Estimates, from a fitted model

Columns: ML-estimated bulk modulus [gigapascals]; ML-estimated Debye temperature θ_D [kelvin]; ML-estimated maximum zone-centre phonon frequency [cm⁻¹]
HfCo4Ba2S8: 52, 276, 391
SiOs2: 314, 368, 425
Na2F: 24.7, 331, 261
IrCo3Ge: 224, 328, 288
H2Te: 8.0, 136, 2838
CuFeLaBaO5: 108, 388, 642
KNiH3: 44.8, 399, 1316
Cu5Sn: 120, 308, 234
Ni12Fe4Nb14Li: 211, 384, 344
Si2H (C222): 29.4, 416, 1594
Ni2H2SiO5 (Imm2): 91, 547, 2485
EuBrO4: 49.9, 263, 774
Ta0.05Ti0.95C0.91: 245, 879, 638
C8H4NiTe4: 16.0, 196, 3282
V0.485Ca0.485As2: 65, 297, 315
TaZn4InC2N8: 102, 356, 1698